monoclinic Na2CePuS4 (C2/c)
functional: ML-r2SCAN
shear modulus: 27.9 GPa

1L ZrS2 in contact with ZrSiTe
functional: ML-r2SCAN+rVV10
unrelaxed work of separation: 0.26 J/m²

rhombohedral Sc2Hf5N8 (R-3m), (0001) slab
functional: ML-r2SCAN
work function: 6.02 eV

amorphous Si11In4Se85
functional: ML-r2SCAN with HSE06's shift
remark: a learned potential made the glass; this method failed a lab check
estimated Tauc gap: 1.52 eV

Hf2Ni on top of AlN(0001)
functional: ML-r2SCAN with HSE06 band edges
remark: this method failed a lab check
electron barrier: 2.83 eV

PdCu on InP(001)
functional: ML-r2SCAN with HSE06 band edges
remark: this method failed a lab check
electron barrier: 0.38 eV

tetragonal Al6Co4Cu2SnSe4S12 (I41md)
functional: ML-r2SCAN
remark: without LO-TO splitting
highest zone-center phonon frequency: 480 cm-1

triclinic Cu2ZnSiTe3S (P1), point defect Te_Si, in the growth that favours it most
functional: ML-r2SCAN with HSE06 band edges
remark: further charges may be stable
formation energy with Fermi level in mid gap: 2.00 eV

interface of Si0.15625Ge0.71875Sn0.125 with Ge0.03125Si0.96875 grown on Si(001)
functional: ML-HSE06 + spin-orbit coupling
remark: this method failed a lab check
hole barrier from the first layer into the second: 1.12 eV

rhombohedral Ta3In(PO4)6 (R3), at 300 K
functional: ML-r2SCAN
isotopically pure lattice thermal conductivity: 1.11 W/(m K)

cubic C(110)/orthorhombic MgTi2O5(001) interface
functional: ML-r2SCAN+rVV10 with HSE06 band edges
valence offset (film less substrate): 1.66 eV

RbYBePb3Se6 (R-3m)
functional: ML-r2SCAN
bulk modulus: 40.8 GPa

Y-B-Si-O glass (cation ratio Y:B:Si = 39:32:29)
functional: ML-r2SCAN with HSE06's shift
remark: a learned potential made the glass; this method failed a lab check
estimated Tauc gap: 6.43 eV

tetragonal Li2CdGeTe4 (I-42m)
functional: ML-r2SCAN+rVV10
estimated band gap: 0.92 eV

trigonal Cs3CaSn2Br9 (P-3c1)
functional: ML-r2SCAN+rVV10
mean electron effective mass: 0.48 m_e

orthorhombic URhGe (Pnma)
functional: ML-r2SCAN
bulk modulus: 127 GPa